Surrogate-model predictions

surrogate r2SCAN+rVV10 predicts that a PtGe2(010)/Sb2Se3(101) junction (remark: this method failed a lab check: work of separation) has a work of separation of 0.7 J/m².
surrogate r2SCAN+rVV10 predicts that a BaNb7O9(001)/K2MgH4(001) junction (remark: this method failed a lab check: work of separation) has a work of separation of 1.55 J/m².
surrogate r2SCAN+rVV10 gives a Zn(10-10)/K3Bi(0001) junction (remark: this method failed a lab check: work of separation) a work of separation of 0.6 J/m².
surrogate r2SCAN+rVV10 gives I-42d AgGaSe2(110) on Fm-3m NaH(100) a work of separation of 0.38 J/m².
surrogate r2SCAN+rVV10 predicts that the TiO2-terminated BaTiO3(001) (cubic perovskite structure)–Cu(111) interface (remark: this method failed a lab check: a work of adhesion's change between two substrates) has a work of separation of 1.17 J/m².
surrogate r2SCAN+rVV10 predicts that F-43m ZnS(110) on R-3m Sr3P2O8(01-15) has a work of separation of 0.73 J/m².
surrogate r2SCAN+rVV10 gives a TiSb2(112)/Tm(0001) junction a work of separation of 2.64 J/m².
surrogate r2SCAN+rVV10 predicts that Ibam Ti6Ge5(110) on Im-3m Fe(110) has a work of separation of 4.31 J/m².
surrogate r2SCAN+rVV10 gives a tetragonal GeO2(100)/CsAu(110) junction a work of separation of 0.59 J/m².
surrogate r2SCAN+rVV10 gives a ZrS2(0001)/GaAsO4(0001) junction a work of separation of 0.49 J/m².
surrogate r2SCAN+rVV10 gives Fm-3m RbCl(100) on P4/nmm BaHBr(001) a work of separation of 0.34 J/m².
surrogate r2SCAN+rVV10 predicts that a CsICl2(10-11)/trigonal SiO2(10-10) junction has a work of separation of 1.15 J/m².
surrogate r2SCAN+rVV10 predicts that a Pd3S(001)/CdTe(110) junction (remark: this method failed a lab check: work of separation) has a work of separation of 1.42 J/m².
surrogate r2SCAN+rVV10 predicts that a NbAu2(10-10)/Ho(10-11) junction has a work of separation of 3.83 J/m².
surrogate r2SCAN+rVV10 gives a CuAu(101)/cubic TaN(100) junction a work of separation of 2.17 J/m².
surrogate r2SCAN+rVV10 predicts that a TiRu(100)/LuPd(110) junction has a work of separation of 3.72 J/m².
surrogate r2SCAN+rVV10 predicts that a BaAg5(10-10)/ZrH2(101) junction has a work of separation of 1.48 J/m².
surrogate r2SCAN+rVV10 gives an YAg(110)/rhombohedral Al2O3(01-12) junction (remark: this method failed a lab check: work of separation) a work of separation of 1.44 J/m².
surrogate r2SCAN+rVV10 predicts that a Ru(10-10)/Sb2Se3(100) junction (remark: this method failed a lab check: work of separation) has a work of separation of 2.43 J/m².
surrogate r2SCAN+rVV10 gives Pm-3n W(111) on P42/mnm Ti2N(110) a work of separation of 5.36 J/m².
surrogate r2SCAN+rVV10 predicts that a TiGe2(111)/Th(110) junction has a work of separation of 2.97 J/m².
surrogate r2SCAN+rVV10 gives Pm-3m ZrRu(110) on Pm-3m ScPt(111) a work of separation of 3.4 J/m².
surrogate r2SCAN+rVV10 gives a CoGa3(111)/Ca2AsI(0001) junction (remark: this method failed a lab check: work of separation) a work of separation of 0.45 J/m².
surrogate r2SCAN+rVV10 predicts that Pnma Pd3B(001) on Pnma GdGaO3(001) (remark: this method failed a lab check: work of separation) has a work of separation of 2.18 J/m².